At the ML-r²SCAN+rVV10 level, two-layer AgS$_{2}$Br (remark: this method failed a lab check) shows a reversible work of separation per unit interface area of 0.273 J/m^2.
At the ML-r²SCAN level, Pb3Zn3UO6(VO4)2 (space group P321) shows a low-frequency dielectric constant of 21.6.
According to ML-r²SCAN+rVV10 with HSE06 band edges, substitutional N on the Se site (NSe) in Ge$_{2}$TeSe (space group Pm) (remark: further charges may be stable) has a (1-/0) defect level above the top of the valence band of 0.00 eV.
At the ML-HSE06 with spin–orbit coupling level, the MgSeTe (18.75% Te)–GaAsSb (43.75% Sb) heterointerface on InP(001) (remark: this method failed a lab check) shows a CBO (second layer relative to the first layer) of -0.57 eV.
According to ML-r²SCAN+rVV10, a (100) slab of Ir$_{2}$CaO$_{6}$ (space group Pnma) has a surface energy σ of 1.51 J/m^2.
According to ML-r²SCAN+rVV10 with HSE06 band edges, substitutional I on the Te site (ITe) in BaTe (space group Fm$\bar{3}$m) (remark: further charges may be stable) has a (0/1+) defect level above the top of the valence band of 2.27 eV.
At the ML-r²SCAN+rVV10 level, iridium (001)/lanthanum gallate (120) (remark: this method failed a lab check) shows an interfacial cleavage energy of 1.84 J/m^2.
According to ML-r²SCAN, La3Co on amorphous HfO2 (remark: a learned potential made the glass; this method failed a lab check) has an effective metal work function of 3.29 eV.
According to ML-r²SCAN+rVV10, CdY$_{2}$Te$_{4}$ (space group Fd$\bar{3}$m) (remark: without LO-TO splitting) has a maximum zone-center phonon frequency (no LO-TO splitting) of 196 cm^-1.
According to ML-r²SCAN with HSE06's shift, amorphous Si22Ni20Te37Se21 (remark: a learned potential made the glass; this method failed a lab check) has an estimated optical band gap (Tauc) of 1.25 eV.
According to ML-r²SCAN, melt-quenched amorphous Se$_{62}$S$_{38}$ (remark: a learned potential made the glass) has an ε$_{s}$ of 6.43.
According to ML-r²SCAN, Sc6ZnGa5 (space group P2/m) has an estimated VBM–CBM gap of 0.00 eV.